Approximate values from a learned model for possibly hypothetical materials.

Q: What does ML-r2SCAN with HSE06's shift give for a-Ba30.8K13.6B6.3Na1.6O47.8 (remark: a learned potential made the glass; this method failed a lab check)?
A: The estimated Tauc gap is 3.51 eV.

Task: estimate the ML-HSE06 result for CsTbTe2 (R-3m).
Answer: electronic permittivity 5.73

Q: What does ML-r2SCAN+U give for Mg/Co site exchange in MgCo2Mn4O12 (C2, #5) (charge: 0)?
A: The energy to exchange two nearby atoms is 0.71 eV.

Q: What does an ML model of the study of adsorption in HSE06+D4 (starting from r2SCAN's structures) give for Ba2Cu3Ge5(130) (Ibam, #72)?
A: The adsorption energy of H by HSE06+D4 is -0.36 eV.